Rough figures, taken from calculations and perturbed at random

Formula  Case  Theory  Remark  Association energy (positive means attraction) for Ba(Hf)× + N(O)•• → (Ba(Hf)-N(O))•• [eV]
m-HfO₂  Ba replacing Hf complexed with N replacing O  approximate HSE06  the host may rearrange around Ba_Hf(0)  2.73